Rough figures, taken from calculations and perturbed at random

With approximate HSE06, we obtain for N on O's site next to a vacancy of O in monoclinic HfO2 (remark: the host may rearrange around N_O–v_O(+5); the host may rearrange around N_O(+3)) an association energy for N_O(+3) + v_O(+2) → N_O–v_O(+5) of -0.65 eV.